Estimated by a model fitted to DFT

Calculations on a defect pair of Mg on a lattice site and Te on a lattice site in diamond cubic Si with estimated HSE06 yield a binding energy for neutral pair from neutral constituents (positive if bound) of 3.15 eV.
With ML-predicted HSE06, we obtain for a defect pair of an Ag-for-Hf substitution and antisite Zr on the Hf sublattice in HfZrO4 (Pc) (compositionally ordered alloy) (remark: shallow levels aren't counted) a (−1/−2) level relative to the valence band maximum of 1.53 eV.
Calculations on a defect pair of a Te-for-O substitution and a Zr-for-Hf substitution in m-HfO2 with estimated HSE06 (remark: shallow levels aren't counted) yield a (−1/−2) level relative to the valence band maximum of 5.36 eV.
Calculations on a defect pair of a Li-for-Ga substitution and a W-for-Ga substitution in wurtzite GaN (P6_3mc) with ML-HSE06 (remark: shallow levels aren't counted) yield a (+2/+1) level relative to the valence band maximum of 0.01 eV.
With ML-HSE06, we obtain for a defect pair of a N-for-O substitution and a Na-for-Ga substitution in beta-Ga2O3 (remark: shallow levels aren't counted) a (+4/+3) level relative to the valence band maximum of 0.78 eV.
With surrogate r2SCAN, we obtain for N migration by the interstitial mechanism in SiC (F-43m) (3C, charge +3) a migration barrier of 2.47 eV.
Calculations on a defect pair of a Ca-for-Si substitution and interstitial Fe in low quartz (SiO2) with surrogate HSE06 yield a binding energy for (Ca_Si–Fe_i)⁻² formed from Ca_Si⁻² + Fe_i⁰ (positive if bound) of 0.63 eV.
Calculations on a defect pair of an O-for-N substitution and a P-for-N substitution in beta-Si3N4 (P6_3/m) with estimated HSE06 (remark: shallow levels aren't counted) yield a (−1/−3) level relative to the valence band maximum of 5.06 eV.
With surrogate HSE06, we obtain for Fe_i diffusion in Al2O3 (R-3c) (corundum, q = +4) a migration barrier of 4.17 eV.
Calculations on a defect pair of an Al-for-Zn substitution and a Ti-for-Zn substitution in zinc-blende ZnTe with ML-HSE06 yield a binding energy for (Al_Zn–Ti_Zn)⁺¹ formed from Al_Zn⁺¹ + Ti_Zn⁰ (positive if bound) of 0.15 eV.